formula & space group & theory & remark & result \\
\hline
β-Al0.25In0.25Ga1.5O3/β-Al1.5Ga0.5O3 on β-Ga2O3(010) & - & an ML model of a dielectric-dependent hybrid + SOC & this method failed a lab check & hole barrier from the first layer into the second 0.14 eV \\
trigonal Ga1 O4 V1 & #152 & ML-r²SCAN & - & mean linear thermal expansion at 300 K 13.2 ppm/K \\